A fitted model's guesses for possibly hypothetical materials (not first-principles results)

[ML-DFT-r2SCAN] Tl3La on amorphous HfSiO4 (remark: a learned potential made the glass): work of separation W_sep without relaxation = 1.2 J/m²
[ML-DFT-r2SCAN] amorphous SiO2 with a Ti3Au overlayer (remark: a learned potential made the glass): work of separation W_sep without relaxation = 2.1 J/m²